These calculated values have been blurred a little, so none is exact

formula; space group; system; theory; result
monoclinic ZrO2; P21/c; Ge on Zr's site next to Nb on Zr's site; approximate HSE06; energy of the -2/-3 transition above the valence band top 4.28 eV
α-quartz SiO2; -; nearest-neighbor pair of substitutional N on the O sublattice and a N_O substitution; approximate HSE06; binding energy (positive if they attract) (N_O(0) + N_O(+1) → N_O–N_O(+1)) 1.61 eV
zinc-blende CdTe; -; In_Cd substitutional defect with a vacancy on the Cd sublattice as its nearest neighbour; approximate HSE06; +1/-1 level below the conduction band minimum 1.22 eV
α-Al2O3; R-3c; Si at a site normally held by Al directly beside one Cl atom in place of a host O atom; approximate HSE06; ε(0/-1) measured down from the conduction band edge 0.51 eV